Estimates for ideal, clean interfaces

* Au(001) on MoO2(−101) (tugarinovite structure): ML-r2SCAN+rVV10 (remark: this method has passed no lab check, and failed one on pairs that react) work of separation W_sep 0.63 J/m²
* NbSi2(10-10) grown on Pt2Ge(10-10): ML-r2SCAN+rVV10 work of separation W_sep 3.91 J/m²
* RuAl(110)–FeSi-structured CoSi(110) interface: ML-r2SCAN+rVV10 (remark: this method has passed no lab check, and failed one on pairs that react) work of separation W_sep 3.79 J/m²
* K(110)–Ga2O3(100) (β-gallia type) interface: ML-r2SCAN+rVV10 (remark: this method failed a lab check: a work of adhesion's change between two substrates) work of separation W_sep 0.77 J/m²
* RuSi(110) grown on Ag2BaSnS4(001): ML-r2SCAN+rVV10 work of separation W_sep 1.56 J/m²
* Pbam Ti9Se2(010) on R3m Ga3PO7(11-20): ML-r2SCAN+rVV10 (remark: this method failed a lab check: work of separation) work of separation W_sep 2.72 J/m²
* GdScO3(110) grown on BeO(0001)B: ML-r2SCAN+rVV10 work of separation W_sep 2.22 J/m²
* Ca(100) grown on WP2(010): ML-r2SCAN+rVV10 work of separation W_sep 2.24 J/m²
* Pd3B(001) grown on YGe(010): ML-r2SCAN+rVV10 work of separation W_sep 2.73 J/m²
* Th2N2Te(101) grown on Ge(111): ML-r2SCAN+rVV10 work of separation W_sep 1.19 J/m²
* Cu(110) grown on PrCd(111): ML-r2SCAN+rVV10 work of separation W_sep 2.58 J/m²
* P63/mmc MgMoN2(0001) on Pna21 CdP2(110): ML-r2SCAN+rVV10 work of separation W_sep 1.64 J/m²
* I4/m Ti5Te4(110) on P-3m1 SrMg2N2(0001): ML-r2SCAN+rVV10 (remark: this method failed a lab check: work of separation) work of separation W_sep 0.78 J/m²
* CuAl2(110) grown on hexagonal CdS(0001)A: ML-r2SCAN+rVV10 (remark: this method failed a lab check: work of separation) work of separation W_sep 1.34 J/m²
* Zr3Si(110) grown on MgF2(100): ML-r2SCAN+rVV10 (remark: this method failed a lab check: work of separation) work of separation W_sep 1.09 J/m²
* SrO2(001) grown on InF3(10-14): ML-r2SCAN+rVV10 work of separation W_sep 0.82 J/m²